Predictions of a model fitted to DFT (not first-principles results)

SiSn2GeSe8 (P4122) / ML-r2SCAN+rVV10 / hole effective mass: 1.07 m_0
rhombohedral rubidium scandium oxide (Rb3Sc2O6) (R-3) / ML-HSE / estimated energy band gap: 2.33 eV